# Neural-network predictions for materials that may not exist (not calculations)

| Formula | Space group | Case | Functional | Remark | (+/0) CTL above the VBM [eV] |
|---|---|---|---|---|---|
| GaAl7Sb8 | P3m1 | Sb on Ga's site | ML-r2SCAN with HSE06 band edges | further charges may be stable | 0.78 |
| La₂MgZnTe₅ | Cmc2₁ | Au_{Mg} defect | ML-r2SCAN+rVV10 with HSE06 band edges | further charges may be stable | 0.24 |
| V2O5 | Cc | Mo on V's site | ML-DD-RSH-CAM | further charges may be stable | 2.88 |
| AgBSe₂ | P1̄ | Se_{B} defect | ML-HSE | further charges may be stable | 0.42 |
| HgBa3Se4 | Pmn21 | interstitial Ba | ML-r2SCAN+rVV10 with HSE06 band edges | further charges may be stable | 1.86 |
| GaSb | Fd3̄m | Gaᵢ defect | ML-DD-RSH-CAM | further charges may be stable | 0.77 |
| K₂TiTe₂Se | P1̄ | Hᵢ defect | ML-r2SCAN+rVV10 with HSE06 band edges | further charges may be stable | 0.79 |
| Ge4Se9 | Pca21 | N on Se's site | ML-r2SCAN+rVV10 with HSE06 band edges | further charges may be stable | 0.54 |
| Ag₃NbSe₄ | Pnma | Mo_{Nb} defect | ML-r2SCAN+rVV10 with HSE06 band edges | further charges may be stable | 0.80 |
| TiO2 | P21/c | interstitial Li | ML-r2SCAN with HSE06 band edges | further charges may be stable | 3.41 |
| GeSiS₄ | I4̄ | S_{Si} defect | ML-DD-RSH-CAM | further charges may be stable | 1.77 |
| MgTiO3 | R3c | Te on O's site | ML-r2SCAN with HSE06 band edges | further charges may be stable | 2.86 |